Machine-learning estimates, not calculations

compound, space group, case, theory, remark, result
GaAs, -, gallium-site carbon next to gallium-site lanthanum, ML-estimated HSE, shallow levels aren't counted, transition level above valence band (0/-1) 1.23 eV
α-Al₂O₃, "R3̄c, #167", oxygen-site chlorine next to aluminum-site iron, ML-estimated HSE, shallow levels aren't counted, transition level above valence band (+1/0) 3.59 eV
ceria (CeO2), Fm-3m, Sn on Ce's site next to Y on Ce's site, ML-predicted HSE, shallow levels aren't counted, transition level above valence band (-1/-2) 3.36 eV
C, Fd-3m, P on C's site next to interstitial Cl, ML-HSE, shallow levels aren't counted, transition level above valence band (+2/+1) 1.68 eV
2H-MoS₂, -, carbon interstitial next to the fluorine interstitial, ML-predicted HSE, shallow levels aren't counted, transition level above valence band (0/-1) 1.22 eV
monoclinic Ga₂O₃, -, gallium-site hafnium next to gallium-site tungsten, surrogate HSE, shallow levels aren't counted, transition level above valence band (+2/+1) 3.16 eV
ordered Hf₀.₅Zr₀.₅O₂, "Pc, #7", "hafnium-site phosphorus next to hafnium-site silicon, alloy with ordered site occupancy", ML-predicted HSE, shallow levels aren't counted, transition level above valence band (+2/+1) 0.84 eV
GaN, -, nitrogen-site chlorine next to gallium-site molybdenum, ML-estimated HSE, shallow levels aren't counted, transition level above valence band (+2/+1) 2.82 eV